All results below come from a machine-learned surrogate that estimates what the named method would give; none is a calculation or measurement. Some random noise has been added.

In the surrogate HSE06 description of Ag on the In sublattice immediately neighbouring one H atom in place of a host O atom in bixbyite In2O3, the pair dissociation energy (energy needed to split the neutral pair into isolated neutral defects) is 1.1 eV.
In the case of the 1NN complex of Zr on the Ge sublattice with Al on a host lattice site in Ge, the complex binding energy (sum of the two neutral formation energies minus that of the neutral pair) from surrogate HSE06 is 0.28 eV.
The short answer is that the surrogate r2SCAN relaxed film-substrate work of separation for rhenium diboride-type ReB2(11-20) covered first with 4.0 atoms/nm² of C and then with RuAl(110) (remark: not checked against measurements) is 4.0 J/m².
In this work, the relaxed adhesion energy (work per area to split the interface, minimized over which surface keeps the impurity) for TiN(001) in contact with NiGe(111) (MnP structure) across an interface containing an amount of H equivalent to 0.56 ML (remark: this method has passed no lab check, and failed one on pairs that react) at the surrogate r2SCAN+rVV10 level is about 0.5 J/m².
Within the surrogate HSE06 approximation, the binding energy for an adsorbed Ta atom in the first coordination shell of a single As atom replacing S in monolayer MoS2 (remark: all defects neutral) takes the value 0.68 eV.
Evaluating the impurity-modified work of separation for the Sn(100)/Fe2P-type Pd2Si(11-21) stack with C at a dose of 1.2e15 cm^-2 between the layers (remark: this method has passed no lab check, and failed one on pairs that react) with surrogate r2SCAN+rVV10 gives 1.23 J/m².
The interfacial work of separation (both surfaces relaxed, impurity retained by the one that binds it more strongly) for the Ag(111)/rock salt-type TiN(110) interface after the addition of N impurities at 7.3e14 cm⁻² (remark: not checked against measurements), according to surrogate r2SCAN, is 1.0 J/m².
The predicted complex binding energy (sum of the two neutral formation energies minus that of the neutral pair) for an interstitial Nb atom in the first coordination shell of Nb at a site normally held by Si in silicon, using surrogate HSE06, is 2.0 eV.
For the pair dissociation energy (energy needed to split the neutral pair into isolated neutral defects) of a single Se atom replacing Ge directly beside Se at a site normally held by Si in SiGe, ordered as zinc blende (the real alloy is random), surrogate HSE06 yields 1.5 eV.
At the surrogate HSE06 level, the capture energy (drop in energy on adding one neutral interstitial to the neutral cluster) for the complex formed when an interstitial Fe atom joins a vacancy decorated with one P on adjacent substitutional sites in Si (Fd-3m) is 3.7 eV.
If surrogate HSE06 is used for the Ti interstitial and the Ru_Ge substitutional defect in adjacent positions in the Ge lattice, the resulting neutral complex binding energy is about 2.05 eV.
According to surrogate r2SCAN, the relaxed work of separation (cost per unit area of detaching the film, with the impurity on the more favourable face) for Sb(0001) bonded to W2B(101) (CuAl2 structure) with a sheet density of 1.1e15 Cl atoms per cm² in between (remark: not checked against measurements) equals 0.0 J/m2.
Using surrogate HSE06, we find that the defect-pair binding energy (all species neutral, positive for attraction) for substitutional Zr and a single Ti interstitial side by side in Ge is 2.27 eV.
[surrogate HSE06] The interstitial binding energy (relative to the existing neutral cluster and a distant neutral interstitial, positive if bound) for the Pt_i defect attached to the vacancy-centred Sn2V cluster in Si is 3.34 eV.
Evaluating the total cluster binding energy for the vacancy-centred SnC2V cluster in Ge (Fd-3m) (remark: all defects neutral) with surrogate HSE06 gives 0.89 eV.
Question: For a single S interstitial held at a vacancy decorated with four As on adjacent substitutional sites in germanium (remark: all defects neutral), what is the stepwise interstitial binding energy in surrogate HSE06? Answer: 1.0 eV.
Within surrogate HSE06, the defect-defect binding energy for interstitial vanadium in the first coordination shell of Mg on the Ti sublattice in rutile TiO2 (remark: all defects neutral) comes to about 5.4 eV.
Using surrogate HSE06, we find that the pair stabilization energy (energy saved by combining two neutral defects into a neutral complex) for the first-neighbour pair formed by the Sc_i defect and one S atom in place of a host Te atom in CdTe (F-43m) is about 0.4 eV.
